Al2Hf5N3 (R-3m)
functional: ML-r²SCAN+rVV10
formation energy from the elements: -1.39 eV per atom